At the ML-r2SCAN meta-GGA level, glassy Ni23Al11Si66 (at.%) (remark: a learned potential made the glass) shows a formation energy relative to the pure elements of -0.01 eV atom⁻¹.